Surrogate-model predictions

* hexagonal VB2(10-12) grown on hexagonal Co(10-10): estimated r2SCAN+rVV10 work of separation (WoS) 4.05 J/m²
* Cu3Au(111) on PdSi(011) (MnP structure): estimated r2SCAN+rVV10 (remark: this method has passed no lab check, and failed one on pairs that react) interfacial cleavage energy 2.66 J/m²
* orthorhombic Y3TaO7(100) grown on tetragonal CuAlS2(110): estimated r2SCAN+rVV10 work of separation (WoS) 1.07 J/m²
* tetragonal Ta3B2(111) grown on hexagonal PdTe(10-10): estimated r2SCAN+rVV10 work of separation (WoS) 2.68 J/m²
* P63/mmc Ru2B3(10-12) on Pm-3m HfRu(100): estimated r2SCAN+rVV10 work of separation (WoS) 5.09 J/m²
* pyrochlore-type La2Zr2O7(110) grown on cubic perovskite KMgH3(110): estimated r2SCAN+rVV10 work of separation (WoS) 0.63 J/m²
* cubic MgAg(100) grown on face-centered cubic Al(110): estimated r2SCAN+rVV10 work of separation (WoS) 1.93 J/m²
* tetragonal Ta2Ni(110) grown on orthorhombic MoGe2(001): estimated r2SCAN+rVV10 work of separation (WoS) 4.27 J/m²
* hexagonal Ru(0001) grown on B1 CdO(100): estimated r2SCAN+rVV10 (remark: this method failed a lab check: work of separation) work of separation (WoS) 1.95 J/m²
* orthorhombic Rb2S3(100) grown on rhombohedral CaCN2(01-12): estimated r2SCAN+rVV10 work of separation (WoS) 0.45 J/m²
* Li(110)/diamond-structured C(001) interface: estimated r2SCAN+rVV10 (remark: this method failed its lab check) interfacial cleavage energy 2.6 J/m²
* R-3m Ti8C5(01-12) on Fm-3m NaCl(100): estimated r2SCAN+rVV10 (remark: this method failed a lab check: work of separation) work of separation (WoS) 0.41 J/m²